According to ML-DFT (r2SCAN), Ca2AcMg6Sb3N6 (Cc) has a predicted volume deformation potential of the band gap a<sub>V</sub> of -0.06 eV. At the ML-r²SCAN+U level, Ba2Ni7Cl18 (Ccce) shows a predicted volume deformation potential of the band gap a<sub>V</sub> of 1.05 eV. According to ML-r²SCAN+U, Sr<sub>3</sub>Cr<sub>4</sub>SnF<sub>25</sub> (R-3, rhombohedral) has a predicted volume deformation potential of the band gap a<sub>V</sub> of 0.03 eV. At the ML-DFT (r2SCAN) level, BaMnTaN<sub>3</sub> (P2<sub>1</sub>/c, monoclinic) shows a predicted volume deformation potential of the band gap a<sub>V</sub> of 1.87 eV. According to ML-r²SCAN+rVV10, Nb2Ag5B3S11 (P21/m) has a predicted volume deformation potential of the band gap a<sub>V</sub> of 1.08 eV. At the ML-DFT (r2SCAN) level, Ag2Ca2Si4O11 (P-1) shows a predicted volume deformation potential of the band gap a<sub>V</sub> of -0.54 eV. According to ML-DFT (r2SCAN), Rb<sub>3</sub>Y<sub>2</sub>(NH<sub>2</sub>)<sub>9</sub> (R-3c, rhombohedral) has a predicted volume deformation potential of the band gap a<sub>V</sub> of -3.53 eV. At the ML-r²SCAN+rVV10 level, C<sub>3</sub>H<sub>6</sub>BiY<sub>2</sub>NS<sub>2</sub> (C2/c, monoclinic) shows a predicted volume deformation potential of the band gap a<sub>V</sub> of 2.45 eV. According to ML-r²SCAN+rVV10, Sb<sub>2</sub>O<sub>2</sub>S (R3m, rhombohedral) has a predicted volume deformation potential of the band gap a<sub>V</sub> of 2.30 eV. At the ML-DFT (r2SCAN) level, Sc3Ag3SnS9 (P213) shows a predicted volume deformation potential of the band gap a<sub>V</sub> of 0.44 eV. According to ML-DFT (r2SCAN), Mg<sub>2</sub>LaAsO<sub>6</sub> (Fm-3m, cubic) has a predicted volume deformation potential of the band gap a<sub>V</sub> of -7.34 eV. According to ML-DFT (r2SCAN), CaSbO<sub>2</sub>I (Cmcm, orthorhombic) has a predicted volume deformation potential of the band gap a<sub>V</sub> of -0.80 eV. According to ML-DFT (r2SCAN), Ca2HgAsP (Cmc21) has a predicted volume deformation potential of the band gap a<sub>V</sub> of -2.72 eV. According to ML-r²SCAN+U, Bi<sub>2</sub>CoSnO<sub>6</sub> (P-1, triclinic) has a predicted volume deformation potential of the band gap a<sub>V</sub> of 1.33 eV. At the ML-DFT (r2SCAN) level, Ca<sub>7</sub>Mn(O<sub>2</sub>)<sub>8</sub> (P1, triclinic) shows a predicted volume deformation potential of the band gap a<sub>V</sub> of 1.04 eV. At the ML-DFT (r2SCAN) level, BaGe<sub>2</sub>O<sub>4</sub> (R-3, rhombohedral) shows a predicted volume deformation potential of the band gap a<sub>V</sub> of 1.31 eV. At the ML-DFT (r2SCAN) level, Zn<sub>2</sub>(BO<sub>3</sub>)(OH) (P2<sub>1</sub>, monoclinic) shows a predicted volume deformation potential of the band gap a<sub>V</sub> of -1.41 eV. At the ML-DFT (r2SCAN) level, Gd2SnO5 (Pbam) shows a predicted volume deformation potential of the band gap a<sub>V</sub> of -4.40 eV. According to ML-DFT (r2SCAN), magnesium orthovanadate (R-3m, rhombohedral) has a predicted volume deformation potential of the band gap a<sub>V</sub> of -0.74 eV. According to ML-r²SCAN+rVV10, BaV<sub>8</sub>O<sub>21</sub> (P-1, triclinic) has a predicted volume deformation potential of the band gap a<sub>V</sub> of -0.47 eV. According to ML-r²SCAN+U, FeBS<sub>3</sub> (Pnma, orthorhombic) has a predicted volume deformation potential of the band gap a<sub>V</sub> of 0.65 eV. At the ML-DFT (r2SCAN) level, Ca<sub>2</sub>Zn<sub>2</sub>As<sub>3</sub> (C2/m, monoclinic) shows a predicted volume deformation potential of the band gap a<sub>V</sub> of -0.33 eV. At the ML-r²SCAN+rVV10 level, Ti<sub>2</sub>As<sub>4</sub>PSe<sub>6</sub>O<sub>10</sub> (P2<sub>1</sub>2<sub>1</sub>2, orthorhombic) shows a predicted volume deformation potential of the band gap a<sub>V</sub> of 1.30 eV. According to ML-r²SCAN+U, Ba2VFe2B4O13 (Fm-3m) has a predicted volume deformation potential of the band gap a<sub>V</sub> of 0.01 eV.